Properties predicted by machine learning for materials that may not exist.

ML-r2SCAN+U+rVV10 run on SrLa3NpTi10O24 (space group P-1) finished: formation energy = -3.46 eV per atom
ML-r2SCAN+rVV10 with HSE06 band edges run on Ag(111)/monolayer ZrS2 junction (remark: this method failed a lab check) finished: electron barrier = 0.29 eV
ML-HSE06 + spin-orbit coupling run on junction between In0.25Ga0.75As0.6875Sb0.3125 and InAlP (25% In) grown on GaSb(001) (remark: this method failed a lab check) finished: hole barrier from the first layer into the second = 0.72 eV
ML-r2SCAN+rVV10 run on ThSe3 in bilayer form (remark: this method failed a lab check) finished: work of separation = 0.277 J/m²
ML-r2SCAN meta-GGA run on RbMgCl3·6H2O (space group C2/c) finished: electronic permittivity by r2SCAN = 2.29
ML-r2SCAN+rVV10 run on CuBe3AlTe5 (space group P1), neutral Te vacancy, Te-rich finished: formation energy = 3.49 eV
ML-r2SCAN meta-GGA run on ZrCu3Zn4 (space group P4/mmm) finished: plasma frequency = 5.77 eV
ML-r2SCAN meta-GGA run on Ca0.6Zr0.21B0.13Lu0.06 metallic glass (remark: a learned potential made the glass; the modulus is about 15% above a fully relaxed glass's) finished: Young's modulus = 23.8 GPa
ML-G0W0 with spin-orbit coupling run on InSiSe3 (space group P-31m) finished: estimated band gap = 1.80 eV
ML-r2SCAN meta-GGA run on (001)-oriented Mg4SnO5 surface (space group I4/m) finished: ionization potential = 4.03 eV
ML-r2SCAN+rVV10 run on matlockite-type GdOCl finished: hole mass = 2.08 m_e
ML-r2SCAN+rVV10 run on In3Te2Se (space group C2/m) finished: estimated band gap = 0.64 eV